Machine-learning estimates, not calculations

A Ca dopant on a Hf site complexed with a B dopant on a Hf site (CaHf–BHf) in o-hafnia [Pca21, no. 29] was studied in estimated HSE06 (remark: shallow levels aren't counted), where its (0/−) CTL above the VBM equals 1.06 eV.
Li on Zr's site next to Mg on Zr's site in monoclinic ZrO2 [P21/c] was studied in ML-estimated HSE06 (remark: shallow levels aren't counted), where its (0/−) CTL above the VBM equals 1.06 eV.